Rough figures, taken from calculations and perturbed at random

1. 4H-SiC, titanium atom occupying a silicon site paired with a nitrogen atom at an interstitial site: approximate HSE06 (remark: Ti_Si–N_i can rearrange into a lower defect) thermodynamic charge transition level (0/-1) from the valence band 1.88 eV